# Machine-learning estimates (not simulated directly)

Within ML-r²SCAN+rVV10, C26H22Br2N2O2 [P-1] (remark: without LO-TO splitting) is found to have a top optical phonon of 3197 cm-1.

BeMgSe2 [Cm] was studied in ML-r2SCAN (remark: without LO-TO splitting), where its top optical phonon equals 491 cm-1.

V2Li3K2Sb3N10 [Pc] was studied in ML-r2SCAN (remark: without LO-TO splitting), where its top optical phonon equals 977 cm-1.

Cd9Mg9LuKSe12S8 [R-3m] was studied in ML-r²SCANh (remark: without LO-TO splitting), where its top optical phonon equals 353 cm-1.